{"compound": "C6H11AlBr2O", "space_group": "P-1, #2", "method": "ML-r²SCAN+SOC", "valence-band spin-splitting constant [eV Å]": 0.0000}
{"compound": "NaPbSbO3", "space_group": "P21/m", "method": "ML-r²SCAN+SOC", "valence-band spin-splitting constant [eV Å]": 0.0000}
{"compound": "AlCsFr2F6", "space_group": "Fm-3m, #225", "method": "ML-r²SCAN+SOC", "valence-band spin-splitting constant [eV Å]": 0.0000}
{"compound": "ZrZnK2Se4", "space_group": "C2/m, #12", "method": "ML-r²SCAN+SOC", "valence-band spin-splitting constant [eV Å]": 0.0000}
{"compound": "HfTh2Ca3N6", "space_group": "C2/m, #12", "method": "ML-r²SCAN+SOC", "valence-band spin-splitting constant [eV Å]": 0.0000}
{"compound": "NaInGeF6", "space_group": "P-31c", "method": "ML-r²SCAN+SOC", "valence-band spin-splitting constant [eV Å]": 0.0000}
{"compound": "HgCd3Ca2O6", "space_group": "R3, #146", "method": "ML-r²SCAN+SOC", "valence-band spin-splitting constant [eV Å]": 0.1529}
{"compound": "LuYO3", "space_group": "P4/mbm, #127", "method": "ML-r²SCAN+SOC", "valence-band spin-splitting constant [eV Å]": 0.0000}
{"compound": "PtCs2I2Br4", "space_group": "I4/mmm, #139", "method": "ML-r²SCAN+SOC", "valence-band spin-splitting constant [eV Å]": 0.0000}
{"compound": "Ca6Sr3Ba3Se4S8", "space_group": "Ima2, #46", "method": "ML-r²SCAN+SOC", "valence-band spin-splitting constant [eV Å]": 0.0691}
{"compound": "LaBiCdO2F4", "space_group": "Imm2", "method": "ML-r²SCAN+SOC", "valence-band spin-splitting constant [eV Å]": 0.0964}
{"compound": "C7H12ClNbO6", "space_group": "P-1, #2", "method": "ML-r²SCAN+SOC", "valence-band spin-splitting constant [eV Å]": 0.0000}
{"compound": "K3YBi2W6O24", "space_group": "P-1", "method": "ML-r²SCAN+SOC", "valence-band spin-splitting constant [eV Å]": 0.0000}
{"compound": "YK3As2O6", "space_group": "P-3m1, #164", "method": "ML-r²SCAN+SOC", "valence-band spin-splitting constant [eV Å]": 0.0000}
{"compound": "MgY3F6", "space_group": "R-3, #148", "method": "ML-r²SCAN+SOC", "valence-band spin-splitting constant [eV Å]": 0.0000}
{"compound": "RePbO4I", "space_group": "Pmn21, #31", "method": "ML-r²SCAN+SOC", "valence-band spin-splitting constant [eV Å]": 0.1584}
{"compound": "Ga2Ag2SiS6", "space_group": "C2/m, #12", "method": "ML-r²SCAN+SOC", "valence-band spin-splitting constant [eV Å]": 0.0000}
{"compound": "Hg14H12N2O4Pb", "space_group": "P-1, #2", "method": "ML-r²SCAN+SOC", "valence-band spin-splitting constant [eV Å]": 0.0000}
{"compound": "Al2GeO5", "space_group": "Cmcm", "method": "ML-r²SCAN+SOC", "valence-band spin-splitting constant [eV Å]": 0.0000}
{"compound": "YLiKBr5", "space_group": "Fmmm, #69", "method": "ML-r²SCAN+SOC", "valence-band spin-splitting constant [eV Å]": 0.0000}
{"compound": "URbKO4", "space_group": "I4mm, #107", "method": "ML-r²SCAN+SOC", "valence-band spin-splitting constant [eV Å]": 0.1378}
{"compound": "GaLi3GeSe5", "space_group": "Cc, #9", "method": "ML-r²SCAN+SOC", "valence-band spin-splitting constant [eV Å]": 0.1318}
{"compound": "Mn4Sr2Si3Te14O18", "space_group": "C2/m, #12", "method": "ML-r²SCAN+SOC", "valence-band spin-splitting constant [eV Å]": 0.0000}
{"compound": "CaNa2Si5P4H2", "space_group": "Imm2, #44", "method": "ML-r²SCAN+SOC", "valence-band spin-splitting constant [eV Å]": 0.0706}